Machine-learning estimates, not calculations

Crystal & Functional & Remark & Result \\
\hline
Ag(111) on top of rutile-structured GeO2(110) & ML-predicted r2SCAN+rVV10 & this method failed a lab check: a work of adhesion's change between two substrates & separation work 0.9 J/m2 \\
I4/mmm Hf3Te2(001) on R-3c Ni3C(01-12) & ML-predicted r2SCAN+rVV10 & - & ideal work of separation (W_sep) 1.5 J/m2 \\
Ce(111) on top of ZrSiO4(101) & ML-predicted r2SCAN+rVV10 & this method failed a lab check: a work of adhesion's change between two substrates & separation work 2.1 J/m2 \\
InP(100) deposited on AgBr(100) & ML-predicted r2SCAN+rVV10 & - & ideal work of separation (W_sep) 1 J/m2 \\
Pnma Ni2Si(001) on Cmcm HfGe2(010) & ML-predicted r2SCAN+rVV10 & - & ideal work of separation (W_sep) 3.6 J/m2 \\
Fd-3m LiZn(110) on P-6m2 NbN(10-10) & ML-predicted r2SCAN+rVV10 & - & ideal work of separation (W_sep) 2.1 J/m2 \\
ThGe(100) deposited on Sr2ZnN2(001) & ML-predicted r2SCAN+rVV10 & this method failed a lab check: work of separation & ideal work of separation (W_sep) 0.8 J/m2 \\
Ti(10-11) deposited on BaO(100) & ML-predicted r2SCAN+rVV10 & this method failed a lab check: work of separation & ideal work of separation (W_sep) 1.9 J/m2 \\
Bi2OS2(001) deposited on WS2(0001) & ML-predicted r2SCAN+rVV10 & - & ideal work of separation (W_sep) 0.4 J/m2 \\
Pm-3m RuAl(100) on P63/mmc WB2(10-12) & ML-predicted r2SCAN+rVV10 & - & ideal work of separation (W_sep) 5.6 J/m2 \\
hexagonal La(0001) deposited on NiSi2(110) & ML-predicted r2SCAN+rVV10 & - & ideal work of separation (W_sep) 2.7 J/m2 \\
Ir(001) on W2C(101) (ζ-Fe2N structure) & ML-predicted r2SCAN+rVV10 & this method has passed no lab check, and failed one on pairs that react & separation work 5.4 J/m2 \\
Pa-3 PdAs2(111) on Pm-3m HoRh(111) & ML-predicted r2SCAN+rVV10 & - & ideal work of separation (W_sep) 3.4 J/m2 \\
TmAu(110) deposited on PdHg(101) & ML-predicted r2SCAN+rVV10 & - & ideal work of separation (W_sep) 2.5 J/m2 \\
C2/m Ta2Te3(20-1) on P21/m ZrS3(001) & ML-predicted r2SCAN+rVV10 & this method failed a lab check: work of separation & ideal work of separation (W_sep) 0.2 J/m2 \\
Ta2Ni(110) deposited on LuPd(111) & ML-predicted r2SCAN+rVV10 & - & ideal work of separation (W_sep) 4.2 J/m2 \\
Hf3Al3C5(0001) deposited on Ag3AsSe3(11-20) & ML-predicted r2SCAN+rVV10 & this method failed a lab check: work of separation & ideal work of separation (W_sep) 1.9 J/m2 \\
V3Sn(100) deposited on BaAgSb(10-10) & ML-predicted r2SCAN+rVV10 & this method failed a lab check: work of separation & ideal work of separation (W_sep) 1.4 J/m2 \\
CoSi2(110) deposited on Te2O5(001) & ML-predicted r2SCAN+rVV10 & this method failed a lab check: work of separation & ideal work of separation (W_sep) 1.6 J/m2 \\
BaO(100) deposited on PtP2(100) & ML-predicted r2SCAN+rVV10 & - & ideal work of separation (W_sep) 1.3 J/m2 \\
Ni3N(0001) deposited on BiTi8O7(010) & ML-predicted r2SCAN+rVV10 & - & ideal work of separation (W_sep) 3 J/m2 \\
MoSi2(101) deposited on Bi2Te3(0001) & ML-predicted r2SCAN+rVV10 & this method failed a lab check: work of separation & ideal work of separation (W_sep) 0.6 J/m2 \\
NdPt2(110) deposited on Si(110) & ML-predicted r2SCAN+rVV10 & this method failed a lab check: work of separation & ideal work of separation (W_sep) 3.3 J/m2 \\
α-W(110) deposited on AlAs(100) & ML-predicted r2SCAN+rVV10 & this method failed a lab check: work of separation & ideal work of separation (W_sep) 3.3 J/m2 \\
Sr(001) on Ta-ended TaN(10−11) (tungsten carbide structure) & ML-predicted r2SCAN+rVV10 & this method has passed no lab check, and failed one on pairs that react & separation work 1.8 J/m2 \\
HoTe(100) deposited on Cu6Sn5(110) & ML-predicted r2SCAN+rVV10 & - & ideal work of separation (W_sep) 1.3 J/m2 \\
Cu3Au(111) deposited on BaTe3(100) & ML-predicted r2SCAN+rVV10 & this method failed a lab check: work of separation & ideal work of separation (W_sep) 1.3 J/m2 \\
Pm-3m Ca3PN(100) on Imm2 SrSi6N8(100) & ML-predicted r2SCAN+rVV10 & - & ideal work of separation (W_sep) 2.8 J/m2 \\
Be(10-10) deposited on PdCoO2(01-15) & ML-predicted r2SCAN+rVV10 & - & ideal work of separation (W_sep) 4.3 J/m2 \\
TaB2(10-12) deposited on MgB2(10-11) & ML-predicted r2SCAN+rVV10 & - & ideal work of separation (W_sep) 3.3 J/m2 \\
VFeSb(110) deposited on CaSe(100) & ML-predicted r2SCAN+rVV10 & - & ideal work of separation (W_sep) 0.9 J/m2 \\
Zr(10-10) deposited on RuIn3(001) & ML-predicted r2SCAN+rVV10 & this method failed a lab check: work of separation & ideal work of separation (W_sep) 2.9 J/m2 \\